In0.3125Ga0.6875As0.8125Sb0.1875/Al0.625Ga0.375As heterojunction, strained to InP (001) by ML-HSE06 with spin–orbit coupling (remark: this method failed a lab check) → valence-band edge of In0.3125Ga0.6875As0.8125Sb0.1875 above that of Al0.625Ga0.375As 0.4 eV